Estimates from a network trained on simulations:

According to an ML model of a dielectric-dependent hybrid+SOC, the SrTiO3/AgTaO3 heterojunction on PbSn0.75Ti0.25O3(001) (remark: this method failed a lab check) has a hole barrier from the first layer into the second of -0.18 eV.

According to ML-r2SCAN+rVV10, a neutral O vacancy in ScAsO4 [P3121] (O-rich) has a formation energy of 2.98 eV.